Properties predicted by machine learning for possibly hypothetical materials (not simulated directly).

Crystal	Functional	Remark	Conduction-band offset ΔEc (Hf0.7La0.3O1.59N0.18 relative to GaN) [eV]
amorphous Hf0.7La0.3O1.59N0.18 on GaN	ML-r2SCAN with hybrid band edges	a learned potential made the glass; this method failed a lab check	1.66